These calculated values have been blurred a little, so none is exact

compound; case; theory; remark; result
m-HfO2; nearest-neighbour pair of S on the O sublattice and W substituting for Hf; approximate HSE06; "S_O–W_Hf(+8) may not be converged; S_O–W_Hf(+6) may not be converged; the host may rearrange around S_O–W_Hf(+6); the host may rearrange around S_O–W_Hf(+8); a level of S_O–W_Hf may be missing"; +8/+6 thermodynamic level below the CBM 4.84 eV
α-Al2O3; F on O's site next to Mg on Al's site; approximate HSE06; -; fixed-charge binding energy for F_O(+1) + Mg_Al(-1) → F_O–Mg_Al(0) 0.44 eV